Estimated by a model fitted to DFT

Compound & Symmetry & Case & Theory & Remark & Result \\
\hline
α-quartz SiO2 & P3221 & complex of Li substituting for Si and P on the Si site & ML-estimated HSE06 & shallow levels aren't counted & -1/-2 charge-state transition energy above the VBM 3.51 eV \\
diamond & - & Cr interstitial as a nearest neighbour of the Li_i defect & ML-predicted HSE06 & shallow levels aren't counted & transition level above valence band (+2/+1) 2.08 eV \\
zinc-blende GaAs & - & vacant Ga site directly beside one F atom in place of a host As atom & estimated HSE06 & shallow levels aren't counted & ε(+1/0) above the valence band maximum 0.11 eV \\
silicon & - & complex of Ag replacing a Si atom and a Na atom occupying a Si site & estimated HSE06 & shallow levels aren't counted & transition level for 0/-1 relative to the VBM 0.67 eV \\
monoclinic Ga2O3 & - & 1NN complex of one Ge atom in place of a host Ga atom with the Re-on-Ga substitution & estimated HSE06 & shallow levels aren't counted & position of the +4/+3 level above the VBM 1.14 eV \\
rutile SnO2 & P42/mnm & Ge_Sn-Si_Sn complex & estimated HSE06 & shallow levels aren't counted & transition level above valence band (+2/+1) 0.1 eV \\
monoclinic HfO2 & P21/c & Li on Hf's site next to a vacancy of O & ML-estimated HSE06 & shallow levels aren't counted & transition level above valence band (-1/-2) 4.77 eV \\
MgO & Fm-3m & complex of interstitial K and interstitial Ni at nearest-neighbour separation & ML-HSE06 & shallow levels aren't counted & +4/+3 level, VBM-referenced 0.03 eV \\
HfZrO4 & Pc & Ba on the Hf sublattice next to Ta at a site normally held by Hf, an ordered alloy & estimated HSE06 & shallow levels aren't counted & transition level for +2/+1 relative to the VBM 0.62 eV \\
4H-SiC & - & B on the C sublattice and a single Te atom replacing C on neighbouring sites & ML-HSE06 & shallow levels aren't counted & +2/+1 thermodynamic level (from VBM) 0.04 eV \\
A-La2O3 & - & single N interstitial paired with a single F atom replacing O at nearest-neighbour distance & ML-estimated HSE06 & shallow levels aren't counted & 0/-1 ionization level above the VBM 4.75 eV \\
wurtzite GaN & - & P on the Ga sublattice as a nearest neighbour of a single P atom replacing N & estimated HSE06 & shallow levels aren't counted & ε(+2/0) above the valence band maximum 2.73 eV \\
rhombohedral LaAlO3 & R-3c & complex of a single As atom replacing O and the Mo_Al substitutional defect at nearest-neighbour separation & estimated HSE06 & shallow levels aren't counted & energy of the -1/-2 transition above the valence band top 5.11 eV \\
rutile (TiO2) & - & vacant O site as a nearest neighbour of a single Li interstitial & surrogate HSE06 & shallow levels aren't counted & +3/+1 charge-state transition energy above the VBM 3.03 eV \\
zircon, ZrSiO4 & - & indium substituting for silicon paired with zinc substituting for zirconium & ML-estimated HSE06 & shallow levels aren't counted & -2/-3 ionization level above the VBM 1.91 eV \\
germanium-I & - & substitutional N dopant complexed with a substitutional vanadium dopant & ML-HSE & shallow levels aren't counted & ε(0/−) − E_v 0.74 eV \\
zinc-blende BAs & - & Sn on B's site next to Sr on B's site & surrogate HSE06 & shallow levels aren't counted & position of the +1/0 level above the VBM 0.62 eV \\
θ-Al2O3 & C2/m & Cu on Al's site next to interstitial N & ML-predicted HSE06 & shallow levels aren't counted & 0/-1 charge-state transition energy above the VBM 2.75 eV \\
SiGe, ordered as zinc blende (the real alloy is random) & - & vacant Ge site paired with interstitial Cr & estimated HSE06 & shallow levels aren't counted & transition level above valence band (+1/0) 0.01 eV \\
alpha-quartz GeO2 & - & nearest-neighbor pair of an extra, interstitial chlorine atom and gallium substituting for oxygen & ML-predicted HSE06 & shallow levels aren't counted & position of the +2/+1 level above the VBM 2.78 eV \\
ZnTe & F-43m & F at a Te site next to a W_Zn substitution & surrogate HSE06 & shallow levels aren't counted & location of ε(-1/-2) above the valence band edge 2.16 eV \\
β-Si3N4 & - & Nb on Si's site next to a vacancy of Si & ML-HSE06 & shallow levels aren't counted & location of ε(-2/-3) above the valence band edge 3.13 eV \\
fluorite CeO2 & - & one Nb atom in place of a host Ce atom in the first coordination shell of an empty Ce lattice site & ML-predicted HSE06 & shallow levels aren't counted & ε(0/-1) referenced to the valence band edge 1.31 eV \\
cubic Y2O3 & Ia-3 & Se on O's site next to interstitial K & ML-estimated HSE06 & shallow levels aren't counted & +4/+3 level, VBM-referenced 0.17 eV \\